ML-DFT (r2SCAN) predicts that BaSr$_{2}$Ta$_{3}$Al$_{2}$ (space group P4mm) has a shear modulus of 20.4 GPa. ML-hybrid DFT (HSE06) gives the point defect Zr$_{Sr}$ in SrMg$_{2}$Bi$_{2}$ (space group P$\bar{3}$m1) (remark: further charges may be stable) a (0/+) level relative to the valence band maximum of 0.52 eV. ML-r2SCAN+rVV10 gives BiCaVO5 (space group P1) a compression modulus of 59 GPa. ML-DFT (r2SCAN) predicts that Ca2La3Sn4 (space group P21/c) has a compression modulus of 47.8 GPa.